{"formula": "Cmc21 Mg2PN3(100) on Immm RbO(001), fit 2", "xc": "ML-r2SCAN+rVV10 with HSE06 band edges", "valence band offset Ev(film) − Ev(substrate) [eV]": -2.13}
{"formula": "L-Mg₂NF(001)/rhombohedral Ba₃Nb₂O₈(011̄5)", "xc": "ML-r2SCAN+rVV10 with HSE06 band edges", "valence band offset Ev(film) − Ev(substrate) [eV]": 2.78}
{"formula": "rhombohedral RbPrSe₂(101̄1)/monoclinic YTaO₄(001)", "xc": "ML-r2SCAN+rVV10 with HSE06 band edges", "remark": "4f levels left out", "valence band offset Ev(film) − Ev(substrate) [eV]": 3.13}
{"formula": "tetragonal Sr₂TiO₄(001)/orthorhombic MgSiN₂(010)", "xc": "ML-r2SCAN+rVV10 with HSE06 band edges", "valence band offset Ev(film) − Ev(substrate) [eV]": -1.42}
{"formula": "InSe(0001) (P6₃/mmc)/Sm₂Te₃(0001) (R3̄m)", "xc": "ML-r2SCAN+rVV10 with HSE06 band edges", "remark": "4f levels left out", "valence band offset Ev(film) − Ev(substrate) [eV]": 0.01}
{"formula": "R-3m KSmS2(0001) on P63/mmc InSe(0001)", "xc": "ML-r2SCAN+rVV10 with HSE06 band edges", "remark": "4f levels left out", "valence band offset Ev(film) − Ev(substrate) [eV]": 1.21}
{"formula": "rhombohedral Sr₃P₂O₈(0001)/hexagonal BeO(101̄0)", "xc": "ML-r2SCAN+rVV10 with HSE06 band edges", "valence band offset Ev(film) − Ev(substrate) [eV]": 1.14}
{"formula": "P4/nmm SnO(001) on R-3m Cs2O(10-14)", "xc": "ML-r2SCAN+rVV10 with HSE06 band edges", "valence band offset Ev(film) − Ev(substrate) [eV]": 0.16}
{"formula": "orthorhombic AlInN₂(010) [wurtzite (10-10)]/low-temperature CrI₃(0001)", "xc": "ML-r2SCAN+rVV10 with HSE06 band edges", "valence band offset Ev(film) − Ev(substrate) [eV]": 0.06}
{"formula": "P63/mmc MoSe2(0001) on P-3m1 CaMg2As2(0001)", "xc": "ML-r2SCAN+rVV10 with HSE06 band edges", "valence band offset Ev(film) − Ev(substrate) [eV]": -1.01}
{"formula": "tetragonal Bi₂O₂Te(103)/cubic KCl(100)", "xc": "ML-r2SCAN+rVV10 with HSE06 band edges", "valence band offset Ev(film) − Ev(substrate) [eV]": 3.22}
{"formula": "cubic RbI(100)/cubic Si(110)", "xc": "ML-r2SCAN+rVV10 with HSE06 band edges", "valence band offset Ev(film) − Ev(substrate) [eV]": -2.01}